Approximate values from a learned model for known or invented materials (not first-principles results)

ML-r2SCAN+U run on Cd₂O₃F₃ (P1, No. 1) finished: Poisson's ratio (μ) = 0.359
ML-DFT (r2SCAN) run on Sc10Fe2AuN7 (P-1) finished: plasmonic quality factor −ε_1/ε_2 at 633 nm = 0.01
ML-DFT (r2SCAN) run on Sc₄Ga₃La intermetallic (Imm2, No. 44) finished: density = 4.84 g/cm^3
ML-r2SCAN shifted to the HSE06 gap run on Hg₃(AsO₄)₂ (mercury(II) arsenate) (P2₁/c, No. 14) finished: direct absorption onset at α = 10 μm⁻¹ = 4.33 eV
ML-r2SCAN with HSE06's shift run on amorphous Ti₀.₇₄B₀.₂₆Ox (remark: a learned potential made the glass; this method failed a lab check) finished: refractive index at 633 nm = 2.217
ML-DFT (r2SCAN) run on Zr₃Pt₃Zn₂Hf intermetallic (Amm2, No. 38) finished: elastic constant C33 = 232 GPa
ML-DFT (r2SCAN) run on Ba₂TiPt₃Ga₄ intermetallic (C2/m, No. 12) finished: width of the hyperbolic region = 0.000 eV
ML-DFT (r2SCAN) run on rhodium aluminum boride (Rh₄Al₃B₂) (P4/mmm, No. 123) finished: maximum phonon frequency = 649 cm-1
ML-DFT (r2SCAN) run on CdGa₂SiAs₄ (001) surface (I-42m, No. 121) finished: predicted E_g,surf = 0.91 eV
ML-DFT (r2SCAN) run on ScRhAlZn intermetallic (Pmmm, No. 47) finished: inverse volume compressibility = 126 GPa
ML-DFT (r2SCAN) run on strontium iridium phosphide (Sr₂Ir₁₂P₇) (P-3, No. 147) finished: average interband dielectric loss factor ε″ over the 800–2500 nm band = 23.1
ML-r2SCAN+U shifted to the HSE06 gap run on Na₄Mg₂CrSiO₈ (P1, No. 1) finished: long-wavelength refractive-index anisotropy = 0.058
ML-DFT (r2SCAN) run on VGa₄Fe₆Ni₉ intermetallic (P4/mmm, No. 123) finished: predicted E_g^SOC = 0.00 eV
ML-DFT (r2SCAN) run on YRuO4 (Pnc2) finished: phonon free energy at 50 K = 66.6 meV atom⁻¹
ML-DFT (r2SCAN) run on zirconium titanium iron silicide (Zr₅Ti₄Fe₂Si₅) (I222, No. 23) finished: volume-normalised absorption cross-section of a small spherical particle in water over 400–700 nm = 13.2 μm²/μm³
ML-r2SCAN+rVV10 with HSE06 band edges run on Pnma ZrPtGe(100) on R-3m RbLaS2(10-14) (remark: this method failed a lab check) finished: p-type Schottky barrier height = 2.97 eV